Output of a DFT surrogate (not first-principles results):

[ML-r2SCAN meta-GGA] Pb3Al electrode on a-HfO2 (remark: a learned potential made the glass): unrelaxed work of separation = 0.8 J/m²